Estimated by a model fitted to DFT

estimated r2SCAN+rVV10 predicts that Pm-3n Nb3Sn(111) on Im-3m W(110) has a W_sep of 4.28 J/m^2.

estimated r2SCAN+rVV10 predicts that a Pm-3m FeCo (110)/Pnnm ruthenium diantimonide (010) stack (remark: this method failed a lab check: work of separation) has a W_sep of 2.3 J/m^2.

estimated r2SCAN+rVV10 predicts that iron (110)/diniobium carbide (01−12) (remark: this method has passed no lab check, and failed one on pairs that react) has a W_sep of 3.74 J/m^2.

estimated r2SCAN+rVV10 predicts that Fm-3m Co2FeAl(110) on I4/mmm Pt2Si(112) has a W_sep of 4.34 J/m^2.